# Learned estimates of DFT results for materials that may not exist

When Mg8FeAu2 (C2/m) is calculated with ML-r2SCAN, the Ranganathan–Ostoja-Starzewski anisotropy index is 1.80.